| Compound | Functional | Remark | Schottky barrier to the conduction band [eV] |
|---|---|---|---|
| Bi(0001)/1L PdS2 contact | ML-r2SCAN+rVV10 with HSE06 band edges | this method failed a lab check | 0.43 |
| TaS2/1L PtS2 contact | ML-r2SCAN+rVV10 with HSE06 band edges | this method failed a lab check | 1.71 |
| IrO2(110)/1L α-In2Se3 (tetrahedral In down) contact | ML-r2SCAN+rVV10 with HSE06 band edges | this method failed a lab check | 0.74 |
| PdTe2/1L PtSe2 contact | ML-r2SCAN+rVV10 with HSE06 band edges | this method failed a lab check | 0.75 |
| Sb(0001)/1L MoTe2 contact | ML-r2SCAN+rVV10 with HSE06 band edges | this method failed a lab check | 0.35 |
| Tl(0001)/1L ZrSe2 contact | ML-r2SCAN+rVV10 with HSE06 band edges | this method failed a lab check | 0.21 |
| monolayer MoS2 on 1T-TaS2 | ML-r2SCAN+rVV10 with HSE06 band edges | this method failed a lab check | 1.06 |
| V(110)/1L HfSe2 contact | ML-r2SCAN+rVV10 with HSE06 band edges | this method failed a lab check | 0.27 |